Compound & Symmetry & Case & Functional & Lattice thermal conductivity at a grain size of 100 nm [W/m·K] \\
\hline
TaFeCuO$_4$F$_2$ & Pna2$_1$, #33 & temp. 300 K & ML-r2SCAN+U & 2.98 \\
Cu2(AsO4)(OH) & P21/c & at 300 K & ML-r²SCAN & 1.61 \\
Sr$_2$P$_7$I & P2$_1$/m, #11 & temp. 300 K & ML-r2SCAN+rVV10 & 0.74 \\
K$_5$AuAs$_2$ (potassium gold arsenide) & P6$_3$/mmc, #194 & temp. 300 K & ML-r2SCAN+rVV10 & 0.64 \\
BAsO3 & P21/m & at 300 K & ML-r²SCAN & 3.36 \\
Li$_4$TaN$_3$ (lithium tantalum nitride) & Ibca, #73 & temp. 300 K & ML-r²SCAN & 3.99 \\
TlNdTe$_2$ (thallium neodymium telluride) & R-3m, #166 & temp. 300 K & ML-r2SCAN+rVV10 & 1.00 \\
Ge$_3$Sb$_4$ & P-43m, #215 & temp. 300 K & ML-r²SCAN & 4.31 \\